A vacant copper site (Va_Cu) in MgCu₂SiTe₂S₂ (C2) was studied in ML-r2SCAN with HSE06 band edges (remark: further charges may be stable), where its transition level above valence band (0/-1) equals 0.10 eV.

Pt3Bi on amorphous Al2O3 was studied in ML-r²SCAN (remark: a learned potential made the glass), where its unrelaxed work of separation equals 0.40 J/m².

Within ML-HSE06+D3, Cd₂TeSe (P3̄) is found to have a static permittivity of 10.5.

Li8Cd2Ag3I9Cl6 (Fdd2) was studied in ML-r2SCAN+rVV10, where its energy of formation equals -1.26 eV per atom.

Within ML-r²SCAN, Al₃GaN₄ (P3m1) is found to have a hole mass of 1.78 m_e.

Within ML-r2SCANh, AsNb2O6 (P21/c) is found to have an estimated band gap of 1.17 eV.

yttrium scandate (100) [Pnma] on top of potassium magnesium fluoride (110) [Pm3̄m], lattice match 2 was studied in ML-r2SCAN+rVV10 with HSE06 band edges, where its valence offset (film less substrate) equals 3.28 eV.

RbGeI2Br (Cm) was studied in ML-r2SCAN+rVV10, where its hole mass equals 0.126 m_e.

Within ML-r²SCAN, WNiGa (Cm) is found to have a bulk modulus of 226 GPa.

Within ML-HSE06 with spin-orbit coupling, AlBa₃Sb₃ (Cmce) is found to have an estimated band gap of 0.76 eV.

Within ML-r²SCAN, Ca₃ScSb₈Rh₈ (Pm) is found to have a bulk modulus of 111 GPa.

TiNiPr₂O₆ (P4̄3m) was studied in ML-HSE (remark: without LO-TO splitting), where its top optical phonon equals 737 cm⁻¹.

Within ML-r²SCAN, Mn₂Te₃ (C2/m) is found to have a resistivity at 300 K of 71 μΩ cm.

Within ML-r2SCAN with HSE06's shift, amorphous Hf50Ba36Co14 oxide (remark: a learned potential made the glass; this method failed a lab check) is found to have an estimated Tauc gap of 4.56 eV.

Within ML-r²SCAN, a neutral Ir vacancy in BaPd2Ir2 (I4/mmm) (Ir-rich) is found to have a defect formation energy of 0.74 eV.

Si₀.₄₇Ta₀.₂₅Mg₀.₁₉Ti₀.₀₉O₀.₉₇N₀.₆₅ glass was studied in ML-HSE (remark: a learned potential made the glass), where its estimated gap with tail states equals 3.25 eV.

amorphous Ta₀.₉Si₀.₁S₂.₄₅ on SiGe was studied in ML-r2SCAN with hybrid band edges (remark: a learned potential made the glass; this method failed a lab check), where its electron barrier equals 0.98 eV.

Within ML-r2SCAN+U and HSE06, spinel Cr₂MnO₄ is found to have a static permittivity of 9.6.

Within ML-r²SCAN, VAl(111) surface (Pm3̄m) is found to have a work function of 4.29 eV.

Within ML-r2SCAN with HSE06's shift, Si₀.₅₇Mg₀.₃₃Ca₀.₁O₀.₇₇N₀.₅₃ glass (remark: a learned potential made the glass; this method failed a lab check) is found to have an estimated Tauc gap of 5.01 eV.

Within ML-r²SCAN, Fe₂Ni₃(130) surface (Cmcm) is found to have a surface energy of 2.36 J/m².

copper cadmium tin sulfide (001) [I4̄2m] on top of lithium hydride (100) [Fm3̄m] was studied in ML-r2SCAN+rVV10 with HSE06 band edges, where its valence offset (film less substrate) equals 0.41 eV.

Within ML-HSE, a neutral O vacancy in K5AgO2Se (P4/mmm) (O-rich) is found to have a defect formation energy of 3.24 eV.

Within ML-HSE, Ta₄Cs₂O₁₁ (R3̄c) is found to have an estimated band gap of 4.94 eV.